Approximate values: calculated results with some random noise added.

With exchange and correlation described by approximate HSE06, the (2+/0) CTL below the CBM for a fluorine–hydrogen defect pair (F_O–Hᵢ) in monoclinic ZrO₂ (P2₁/c) is 1.53 eV.
The approximate HSE06 functional places the metastable (-/2-) CTL below the CBM for a germanium–magnesium defect pair (Ge_Al–Mg_Al) in wurtzite AlN at 0.62 eV.
For a system consisting of Ga for Si in plane 1 (site 3, with 1 Ti and 3 Si as neighbours) at a contact of amorphous Ti0.33Si0.67 on Si, sample 4, the approximate r²SCAN (Ansatz, on VASP's structure) E_seg relative to the bulk is about -0.94 eV.
Property: interfacial segregation energy (Si bulk reference); system: N substituting for Ge or Si at the Si₀.₇₅Ge₀.₂₅/Si(001) heterointerface (1.69×10¹⁴ cm⁻²) (remark: another sort of site lies lower; the alloy is an ordered stand-in; a nearly equal site gives another shift); approximate HSE06 value: about -0.09 eV.
In approximate r²SCAN with HSE06 band edges, the electron injection barrier associated with NbSi₂ deposited on 4H-SiC(0001̄) (remark: this method failed its lab check) is about 1.6 eV.
Note on an arsenic–vacancy defect pair (As_B–V_B) in c-BAs: pairing energy (EF at the VBM, positive if bound) with approximate HSE06 is about 0.20 eV.
The approximate HSE06 result for the metastable (-/2-) CTL above the VBM of a silicon–strontium defect pair (Si_Zr–Sr_Zr) in monoclinic ZrO₂ is about 1.69 eV.
In the approximate r2SCAN description of a beryllium–vacancy defect pair (Be_In–V_In) in zinc blende InP (F4̄3m) (remark: Be_In–v_In can rearrange into a lower defect; v_In can rearrange into a lower defect), the pairing energy ((Be_In–V_In)³⁻ from Be_In⁻ + V_In²⁻, positive if bound) is -0.19 eV.
[approximate HSE06] The segregation energy from bulk Al₀.₂₅Ga₀.₇₅N for B substituting for Al or Ga at the Al₀.₂₅Ga₀.₇₅N/GaN(0001) interface (2.85×10¹⁴ cm⁻²) is about 0.07 eV.
In approximate HSE06, the metastable donor ionization energy (+/0) associated with a nitrogen–zinc defect pair (N_O–Zn_In) in bixbyite In₂O₃ (Ia3̄) is about -0.14 eV.
The approximate r²SCAN+rVV10 with HSE06 band edges data give the Ev(LiO) - Ev(Mg₃NF₃) for LiO(101̄2) deposited on Mg₃NF₃(100) as about -0.4 eV.
Applied to a Sc gate on ZrO₂ (remark: a learned potential made the glass), approximate r2SCAN gives the W_sep (unrelaxed) as 4.92 J/m2.
The approximate r2SCAN energy of vacancy formation for migration of the Ga_Ti–V_Ti pair in hcp Ti is 2.12 eV.
[approximate r²SCAN with hybrid band edges] The valence-edge offset (barrier for holes) for a B₀.₆Nb₀.₄O₁.₉/4H-SiC stack (remark: a learned potential made the glass) is 3.34 eV.
Approximate HSE06 metastable donor ionization energy (+/0) for a carbon–cadmium defect pair (C_P–Cd_In) in ZB InP (remark: C_P–Cd_In can rearrange into a lower defect): 0.9 eV.
Our approximate HSE06 estimate of the pairing energy (neutral pair from neutral constituents, positive if bound) for a nitrogen–vacancy defect pair (N_Te–V_Te) in cubic ZnTe (remark: N_Te–v_Te can rearrange into a lower defect; v_Te can rearrange into a lower defect) is about 1.07 eV.
Applied to the interface of In₀.₃₇₅Ga₀.₆₂₅As₀.₄₃₇₅P₀.₅₆₂₅ with Al₀.₂₅In₀.₇₅P (substrate: GaAs(001)), approximate HSE06 + spin-orbit coupling gives the Ev(In₀.₃₇₅Ga₀.₆₂₅As₀.₄₃₇₅P₀.₅₆₂₅) - Ev(In₀.₇₅Al₀.₂₅P) as 0.30 eV.
